A fitted model's guesses:

crystal	symmetry	method	hole mass [m_e]
Cd<sub>2</sub>Zn<sub>2</sub>Te<sub>3</sub>S	C2	ML-r2SCAN+rVV10	0.52